README: all listed values are machine-learned estimates of what the stated method would give and should not be cited as calculations or measurements. Some random noise has been added.

The ML-HSE06 value of the binding energy (separated minus paired, all defects neutral) for the nearest-neighbour configuration of substitutional P on the Ge site and the Ru interstitial in SiGe (F-43m) is about 0.5 eV.
This section concerns the nearest-neighbour configuration of an extra Mo atom between lattice sites and an interstitial Ni atom in Si, whose defect binding energy (pair and separate parts all uncharged, positive means bound) in ML-HSE06 is about 1.2 eV.
Result for a pair of adjacent defects in silicon comprising a single H atom replacing Si and one Sc atom in place of a host Si atom, ML-HSE06 level, neutral complex binding energy: 3.21 eV.
As for the complex formed when an interstitial Li atom joins a cluster of two Se substituted next to a vacancy in germanium (remark: all defects neutral), the incremental interstitial binding energy with ML-HSE06 comes out at 2.1 eV.
We report the ML-HSE06 overall binding energy for a single SNV defect in Si (remark: all defects neutral) as 5.26 eV.
ML-HSE06 | the defect in Ge (Fd-3m) made by adding interstitial Ru to the MgV cluster | neutral-interstitial binding energy | about 3.0 eV
When the C_i defect with an interstitial Fe atom as its nearest neighbour in Si is treated with ML-HSE06, the neutral-pair binding energy (positive when the pair is more stable than its separate neutral parts) is 1.1 eV.
Result for the Sn2AsV cluster in Si (Fd-3m), ML-HSE06 level, cluster binding energy (isolated neutral vacancy and dopants minus the neutral cluster): about 3.6 eV.
Within ML-HSE06, the defect-pair binding energy (all species neutral, positive for attraction) for a single vanadium interstitial in the first coordination shell of one Zn atom in place of a host Si atom in Si comes to 2.0 eV.
Modelling the defect in Si (Fd-3m) made by adding one Hf atom in an interstitial position to a cluster of four C substituted next to a vacancy with ML-HSE06, one finds that the incremental binding energy (separate cluster and interstitial minus the combined complex, all neutral) is about 5.7 eV.
With ML-HSE06, the neutral-pair binding energy (positive when the pair is more stable than its separate neutral parts) for a complex of one Ru atom in place of a host Si atom and substitutional Sr at nearest-neighbour separation in Si is 2.03 eV.
The ML-HSE06 prediction for the pairing energy (isolated neutral defects minus neutral pair, positive if bound) of an interstitial Li atom paired with the Al interstitial at nearest-neighbour distance in germanium is 0.77 eV.
Q: What is the ML-HSE06 pairwise binding energy for Ca on the Si sublattice with the Sb_Ge substitutional defect as its nearest neighbour in SiGe, ordered as zinc blende (the real alloy is random) (remark: all defects neutral)? A: about 1.5 eV.
This section concerns an interstitial Li atom as a nearest neighbour of interstitial Ru in Ge (Fd-3m) (remark: all defects neutral), whose defect-defect binding energy in ML-HSE06 is about 0.73 eV.
System: Ag at an interstitial site next to Mn substituting for Si in Si; functional: ML-HSE06; defect binding energy (pair and separate parts all uncharged, positive means bound): 1.7 eV.
With ML-HSE06, the binding energy (drop in energy from two distant neutral defects to one neutral pair) for Cu on the Si sublattice adjacent to a single F interstitial in SiGe is about 0.5 eV.
The short answer is that the ML-HSE06 pair binding energy (neutral charge states, negative if unbound) for one Re atom in place of a host Si atom and the Co interstitial side by side in SiGe, ordered as zinc blende (the real alloy is random) is 1.4 eV.
Going by ML-HSE06, the neutral-interstitial binding energy for one Cl atom in an interstitial position attached to the TeV complex in Si (Fd-3m) should be 3.6 eV.
